Machine-learning estimates for real and hypothetical materials:

rhombohedral Ca8As4Br3Cl (space group R-3m), neutral Ca monovacancy (V(Ca)), at the Ca-rich extreme | ML-r²SCAN+rVV10 | change in total magnetic moment: 1.1 μB
monoclinic Cu2ZnIn2S5 (space group Cm), neutral Cu monovacancy (V(Cu)), at the Cu-rich extreme | ML-r²SCAN | change in total magnetic moment: 0.0 μB
Sr2CuO3 (space group Immm), neutral O vacancy, O-rich | ML-r²SCAN | change in total magnetic moment: 0.0 μB
orthorhombic HfGe3Se (space group Pnma), neutral Hf monovacancy (V(Hf)), at the Hf-rich extreme | ML-r²SCAN | change in total magnetic moment: 0.0 μB
tetragonal Sr2MgSi2O7 (space group P-421m), neutral Sr monovacancy (V(Sr)), at the Sr-rich extreme | ML-r²SCAN | change in total magnetic moment: 1.3 μB
tephroite (Mn2SiO4), neutral Mn monovacancy (V(Mn)), at the Mn-rich extreme | ML-r²SCAN | change in total magnetic moment: 4.2 μB
hexagonal ScRuSi, neutral Ru monovacancy (V(Ru)), at the Ru-rich extreme | ML-r²SCAN | change in total magnetic moment: 0.0 μB
YPtAs (space group P-6m2), neutral Y vacancy, Y-rich | ML-r²SCAN | change in total magnetic moment: 0.0 μB
monoclinic TaVS4 (space group P2/m), neutral Ta monovacancy (v(Ta)), at the Ta-rich extreme | ML-r²SCAN | change in total magnetic moment: 0.2 μB
orthorhombic Ti2Sn3Ge3S2O22 (space group Cmmm), neutral Sn monovacancy (V(Sn)), at the Sn-rich extreme | ML-r²SCAN | change in total magnetic moment: 0.0 μB
tetragonal LiMgAlP2 (space group P-4m2), neutral Li monovacancy (V(Li)), at the Li-rich extreme | ML-r²SCAN+rVV10 | change in total magnetic moment: 0.4 μB
monoclinic Y8Cu5 (space group P21/c), neutral Cu monovacancy (V(Cu)), at the Cu-rich extreme | ML-r²SCAN | change in total magnetic moment: 0.0 μB
orthorhombic Zn2BeS3 (space group Cmc21), neutral Zn monovacancy (V(Zn)), at the Zn-rich extreme | ML-r²SCAN+rVV10 | change in total magnetic moment: 0.5 μB
orthorhombic In3AsS2 (space group Pmma), neutral In monovacancy (V(In)), at the In-rich extreme | ML-r²SCAN | change in total magnetic moment: 0.0 μB
monoclinic MnAs2S4 (space group C2/m), neutral As monovacancy (V(As)), at the As-rich extreme | ML-r²SCAN+rVV10 | change in total magnetic moment: 1.0 μB
trigonal Ca3Ga3TaSi2Se14 (space group P321), neutral Si monovacancy (V(Si)), at the Si-rich extreme | ML-r²SCAN | change in total magnetic moment: 0.0 μB